A fitted model's guesses for possibly hypothetical materials (not simulated directly):

ML-r2SCAN run on PtGa₂Zn₄ (#65) finished: imaginary part of the dielectric function at 633 nm = 24